Rough figures, taken from calculations and perturbed at random

formula & symmetry & system & method & remark & result \\
\hline
HfO2 & Pca21 & Si on Hf's site next to Si on Hf's site & approximate HSE06 & - & trap level Et − Ev (0/1+) 1.07 eV \\
bixbyite In2O3 & Ia-3 & Ga on In's site next to Ga on In's site & approximate HSE06 & - & association energy for Ga(In)× + Ga(In)× -> (Ga(In)-Ga(In))× (energy cost of separating the pair) -0.3 eV \\
wurtzite zinc(II) oxide & P6₃mc & O vacancy next to a Cu atom occupying a Zn lattice site & approximate HSE06 & - & association energy for n-type limit, EF = Ec (energy cost of separating the pair) 0.45 eV \\
monoclinic gallium(III) oxide & - & O vacancy next to a C atom occupying an O lattice site & approximate HSE06 & - & association energy for C(O)× + V(O)× -> (C(O)-V(O))× (energy cost of separating the pair) 0.94 eV \\
hexagonal lanthana & - & Ge atom occupying a La lattice site next to a F atom occupying an O lattice site & approximate HSE06 & - & association energy for F(O)′ + Ge(La)′′′ -> (F(O)-Ge(La))′′′′ (energy cost of separating the pair) 1.95 eV \\
beta-silicon nitride & P6₃/m & Mg atom occupying a Si lattice site next to a Ge atom occupying a Si lattice site & approximate HSE06 & - & association energy for Ge(Si)× + Mg(Si)′ -> (Ge(Si)-Mg(Si))′ (energy cost of separating the pair) -0.08 eV \\
zircon-type hafnium orthosilicate & - & Si vacancy next to a P atom occupying a Si lattice site & approximate HSE06 & P_Si–v_Si(+1) can rearrange into a lower defect; P_Si–v_Si can rearrange into a lower defect; v_Si(0) can rearrange into a lower defect; v_Si can rearrange into a lower defect & association energy for P(Si)• + V(Si)× -> (P(Si)-V(Si))• (energy cost of separating the pair) 0.12 eV \\
low quartz (silicon dioxide) & - & Sn atom occupying a Si lattice site next to a B atom occupying a Si lattice site & approximate HSE06 & the host may rearrange around B_Si–Sn_Si(+1) & trap level Et − Ev (0/1+) 0.16 eV \\
cubic aluminum arsenide (AlAs) & F-43m & migration of the Zr(Al)–V(Al) pair, zinc-blende, -2 charge state & approximate HSE06 & - & ΔEm for 3D migration 2.13 eV \\
cubic gallium antimonide (GaSb) & F-43m & P diffusing interstitially, zinc-blende, +1 charge state & approximate r2SCAN & - & ΔEm for 3D migration 0.94 eV \\
cubic Sc2O3 & Ia-3 & Mg on Sc's site next to Zr on Sc's site & approximate HSE06 & - & association energy for Mg(Sc)′ + Zr(Sc)′ -> (Mg(Sc)-Zr(Sc))′′ (energy cost of separating the pair) -0.24 eV \\
sapphire (aluminum oxide) & - & Zn atom occupying an Al lattice site next to a Hf atom occupying an Al lattice site & approximate HSE06 & - & association energy for EF = Ev + Eg/2 (energy cost of separating the pair) 0.6 eV \\
2H-molybdenum disulphide & P6₃/mmc & C atom occupying a S lattice site next to a C atom occupying a S lattice site & approximate HSE06 & - & association energy for p-type limit, EF = Ev (energy cost of separating the pair) 0.93 eV \\
sinoite (disilicon dinitride oxide) & - & O vacancy next to a B atom occupying a Si lattice site & approximate HSE06 & - & association energy for n-type limit, EF = Ec (energy cost of separating the pair) -0.92 eV \\
wurtzite gallium(III) nitride & P6₃mc & C atom occupying a N lattice site next to a C atom occupying a Ga lattice site & approximate HSE06 & the host may rearrange around C_Ga–C_N(+3) & association energy for C(Ga)•• + C(N)• -> (C(Ga)-C(N))••• (energy cost of separating the pair) 2.28 eV \\
wurtzite aluminum nitride & - & Zr atom occupying an Al lattice site next to a Mg atom occupying an Al lattice site & approximate HSE06 & - & association energy for Mg(Al)′ + Zr(Al)• -> (Mg(Al)-Zr(Al))× (energy cost of separating the pair) 0.54 eV \\
monoclinic IGZO (InGaZnO₄) & P2/m & zinc–oxygen divacancy, ordered mixed crystal & approximate HSE06 & - & association energy for V(O)•• + V(Zn)′′ -> (V(O)-V(Zn))× (energy cost of separating the pair) 1.92 eV \\
hexagonal beryllia (BeO) & P6₃mc & Cr diffusing interstitially, wurtzite, neutral, unpaired electrons: 4 & approximate r2SCAN & - & ΔEm for 3D migration 1.64 eV \\
4H-silicon carbide & - & H at an interstitial site next to a P atom occupying a Si lattice site & approximate HSE06 & - & association energy for n-type limit, EF = Ec (energy cost of separating the pair) 0.71 eV \\
SnO2 & P42/mnm & Hf migration by the vacancy mechanism, rutile, on Sn's site, paired with a vacancy of Sn, charge -4 & approximate r2SCAN & r2SCAN's barrier changed by -0.36 eV from the smaller supercell to the larger, so it may not be converged in the cell's size & migration energy barrier along the [0 0 1] direction 3.43 eV \\
tetragonal STO & I4/mcm & H at an interstitial site next to an Al atom occupying a Ti lattice site & approximate HSE06 & sensitive to the host's soft mode; the perfect host can distort, which the reference lacks & association energy for Al(Ti)′ + Hᵢ• -> (Al(Ti)-Hᵢ)× (energy cost of separating the pair) 0.28 eV \\
cubic titanium monocarbide (TiC) & Fm-3m & migration of the Pd(Ti)–V(Ti) pair, rock-salt & approximate r2SCAN & The search reached its limit of time before it had tried every likely hop, so a lower path is likelier than usual; The C atoms round a vacancy of Ti can bond to each other in many ways, of which a search meets only some & ΔEm for 3D migration 6.62 eV \\
cubic gallium(III) arsenide (GaAs) & F-43m & Mg diffusing interstitially, zinc-blende, +2 charge state & approximate r2SCAN & - & ΔEm for 3D migration 1.08 eV \\
m-zirconium dioxide & - & Si atom occupying a Zr lattice site next to an Al atom occupying a Zr lattice site & approximate HSE06 & - & trap level Et − Ev (1−/0) 1.19 eV \\